ML-DFT (r2SCAN) predicts that Ga and Zn on each other's sites in SrZn2Ga2 (space group I4/mmm) (charge: 0) has a close anti-site pair energy of 0.09 eV.
ML-r²SCAN+rVV10 predicts that orthorhombic AlScTi3 (space group Ama2) (remark: without LO-TO splitting) has a maximum zone-center phonon frequency (no LO-TO splitting) of 320 1/cm.